Crystal, Space group, System, Method, Surface energy [J/m2]
Sc3Ti5ZnIn3Ag2, P4/mmm, (111) surface, ML-r²SCAN, 1.53
BaFe8As4, No. 6, (010) face, ML-r2SCAN+rVV10, 1.12
CrMnTe4, No. 12, (100) face, ML-r²SCAN, 0.17
SnCuP2, No. 2, (011) face, ML-r2SCAN+rVV10, 0.76
ZnAu2O4, No. 141, (310) face, ML-r²SCAN, 0.85
Zr2MoCN, No. 51, (001) face, ML-r²SCAN, 1.50
Rh2Zn2Si, No. 63, (041) face, ML-r²SCAN, 1.46
GaTi2VO8, No. 51, (100) face, ML-r2SCAN+rVV10, 0.86
Cs2Ba2Ge3H8S2, No. 139, (101) face, ML-r²SCAN, 0.22
La5Si3N, No. 140, (101) face, ML-r²SCAN, 0.86
AuAs15B8P8, No. 5, (001) face, ML-r²SCAN, 0.73
Ti3PuZn, I4mm, (105) surface, ML-r²SCAN, 1.66